README: all listed values are machine-learned estimates of what the stated method would give and should not be cited as calculations or measurements. Some random noise has been added.

For a Hf atom occupying a Si lattice site paired with a F atom occupying a C lattice site (Hf_Si–F_C) in 3C-silicon carbide, we find the estimated HSE binding energy (neutral defects, > 0 is attractive) to be 1.35 eV.
When substitutional Te on the O site next to substitutional P on the O site in rutile germanium(IV) oxide (P4_2/mnm, tetragonal) is treated with estimated HSE, the pair binding energy for neutral defects (energy cost of separating the pair) is 1.1 eV.
Density functional theory with estimated r²SCAN puts the segregation energy (minimum dopant energy over interface sites minus its energy within the semiconductor) for one vanadium atom in an interstitial position at the SiGe(001) face beneath a layer of Y (hcp) (remark: an idealized interface) at -2.5 eV.
In estimated r2SCAN+rVV10, the relaxed separation work (lower of the values for leaving the impurity on the film or on the substrate) associated with the Al(111)/B-terminated HfB2(0001) junction incorporating a sheet density of 1.3e15 F atoms per cm² (remark: this method has passed no lab check, and failed one on pairs that react) is about 2.68 J/m^2.
As for a Ti_{Ga}-Hf_{Ga} pair in gallium monophosphide (GaP), the pair binding energy (neutral pair from neutral constituents, energy released on pairing) with estimated HSE comes out at 0.5 eV.
If you need the interface segregation energy (lowest-energy interface site minus semiconductor bulk site) for C on a host lattice site at an interface site in the Nb2AlC/Ge(110) stack (remark: an idealized interface), estimated r²SCAN gives -1.3 eV.
For the work of adhesion (energy per area to part the interface into relaxed surfaces, leaving the impurity where the energy is lower) of Zn(0001) on B-terminated W2B(001) with 6.5e14 atoms/cm² of N where the two meet (remark: not checked against measurements), estimated r²SCAN yields about 0.90 J/m^2.
If you need the binding energy (positive if they attract) (between neutral defects) for a defect pair of bismuth on the tin site and an interstitial vanadium atom in rutile SnO$_2$ (P4$_2$/mnm), estimated HSE gives about 1.5 eV.
The short answer is that the estimated r²SCAN dopant segregation energy (best interface site relative to the semiconductor interior, negative if the interface is preferred) for the GdSi2/Si(001) interface with an extra F atom between lattice sites (remark: an idealized interface) is -3.35 eV.
Using estimated r2SCAN+rVV10, we find that the work of separation (relaxed, with the impurity staying on whichever surface gives the lower energy) for a layer of Sn(100) on a substrate of rock salt-structured TaN(110) with 6.1 O atoms per square nanometre sandwiched between them (remark: this method has passed no lab check, and failed one on pairs that react) is 0.8 J/m^2.
